Surrogate-model predictions

hexagonal WN (10-10)/cubic LaNi2 (100)
functional: ML-estimated r²SCAN+rVV10
work of separation: 2.59 J m⁻²

hexagonal PbI2 (0001) [4H polytype]/orthorhombic YCuS2 (100)
functional: ML-estimated r²SCAN+rVV10
work of separation: 0.25 J m⁻²

Ce (111)/calcium hexaboride-structured YB6 (111)
functional: ML-estimated r²SCAN+rVV10
remark: this method has passed no lab check, and failed one on pairs that react
work of separation: 2.48 J m⁻²

CsCl-type YbPd (110)/rhombohedral LiPb (10-11)
functional: ML-estimated r²SCAN+rVV10
work of separation: 1.48 J m⁻²